YRhIr2O6 (R32) | ML-r2SCAN, quasi-harmonic to first order | r2SCAN-calculated average linear thermal expansivity at T = 300 K 4.2 ppm/K
barium monosilicide (Cmcm) | ML-r²SCAN | mean linear CTE at 300 K 14.6 ppm/K